Estimated by a model fitted to DFT

surrogate r²SCAN+rVV10 run on SrBi2O4(100) [C2/m] with a MgSiAs2(100) [I-42d] overlayer finished: work of separation = 0.64 J/m²
surrogate r²SCAN+rVV10 run on Cu3Au(111) on a MnP-structured NiGe(011) substrate (remark: this method has passed no lab check, and failed one on pairs that react) finished: work of separation = 2.31 J/m²
surrogate r²SCAN+rVV10 run on CrB4(100) [Pnnm] with a ScPt(111) [Pm-3m] overlayer finished: work of separation = 3.82 J/m²
surrogate r²SCAN+rVV10 run on BaMg2Bi2(0001) [P-3m1] with a Ti2AlN(0001) [P6_3/mmc] overlayer (remark: this method failed a lab check: work of separation) finished: work of separation = 2.21 J/m²
surrogate r²SCAN+rVV10 run on Mg2Sn(111) [Fm-3m] with a MnPd(110) [P4/mmm] overlayer (remark: this method failed a lab check: work of separation) finished: work of separation = 1.81 J/m²
surrogate r²SCAN+rVV10 run on NaCl(110) [Fm-3m] with an OsSi(110) [P2_13] overlayer finished: work of separation = 0.51 J/m²
surrogate r²SCAN+rVV10 run on BaZnO2(10-10) [P3_121] with a Co(111) [Fm-3m] overlayer (remark: this method failed a lab check: work of separation) finished: work of separation = 1.65 J/m²
surrogate r²SCAN+rVV10 run on I41/amd LuPO4(110) on I41/amd HfSiO4(110) finished: work of separation = 1.43 J/m²
surrogate r²SCAN+rVV10 run on Pd2Si(10-10) [P-62m] with a RuAl(111) [Pm-3m] overlayer finished: work of separation = 4.18 J/m²
surrogate r²SCAN+rVV10 run on InSb(110) [F-43m] with a Bi(01-12) [R-3m] overlayer (remark: this method failed a lab check: work of separation) finished: work of separation = 0.64 J/m²
surrogate r²SCAN+rVV10 run on BeO(11-20) [P6_3mc] with a LaMg3(111) [Fm-3m] overlayer (remark: this method failed a lab check: work of separation) finished: work of separation = 0.71 J/m²
surrogate r²SCAN+rVV10 run on Pm-3n W(110) on Fm-3m Co2FeAl(111) finished: work of separation = 5.12 J/m²
surrogate r²SCAN+rVV10 run on HfRu(110) [Pm-3m] with an Er(10-11) [P6_3/mmc] overlayer finished: work of separation = 3.33 J/m²
surrogate r²SCAN+rVV10 run on NbAs(001) [I4_1md] with a TiB(001) [Pnma] overlayer finished: work of separation = 4.17 J/m²
surrogate r²SCAN+rVV10 run on Zr(0001) on a rock salt-structured TiN(110) substrate (remark: this method has passed no lab check, and failed one on pairs that react) finished: work of separation = 4.22 J/m²
surrogate r²SCAN+rVV10 run on Pm-3m TbZn(111) on Im-3m Li(100) finished: work of separation = 1.49 J/m²